Surrogate-model predictions

{"compound": "monoclinic HfO2", "system": "nearest-neighbor pair of a Cr atom at an interstitial site and Al on the Hf site", "method": "ML-predicted HSE06", "remark": "shallow levels aren't counted", "0/-1 charge-state transition energy above the VBM [eV]": 4.16}
{"compound": "beta-Ga2O3", "space_group": "C2/m", "system": "nearest-neighbor pair of Te on the O site and Sc in place of one Ga atom", "method": "ML-predicted HSE06", "binding energy of the pair in charge state 0 [eV]": -0.08}